# ML estimates for materials that may not exist

At the ML-RPBE level, Sn₂PdMgLa(110) surface (I4̄m2) shows a ΔE_H (RPBE) of -0.07 eV.
According to ML-r²SCAN+rVV10 with HSE06 band edges, a sulfur vacancy defect in NbNaS₆ (Cmcm) (remark: further charges may be stable) has a charge-state transition level (0/+1) referenced to the VBM of 0.07 eV.
At the ML-r2SCAN level, amorphous Si-Zr-O-N (cation ratio Si:Zr = 53:47, N/(N+O) = 0.63) (remark: a learned potential made the glass) shows a static relative permittivity ε_r of 16.8.
At the ML-r2SCAN level, Tl2MoO4 (P-3m1) shows an ion-clamped dielectric constant (r²SCAN) of 4.19.
According to ML-r2SCAN, Sc₂Sn₅S₁₂ (R32) has a rigidity modulus of 18.0 GPa.
At the ML-r2SCAN level, Pt₃Pd₂Ir₃Sc₈(101̄0) surface (P3̄m1) shows a work function φ of 3.51 eV.
At the ML-r2SCAN level, the ScCu–CdSe(101̄0) interface shows an energy per unit interface area of -1.30 J m⁻².
According to ML-r²SCAN and r²SCAN+rVV10, KNaGa2Ti4O12 (P21/m) has a static dielectric constant ε_0 of 15.4.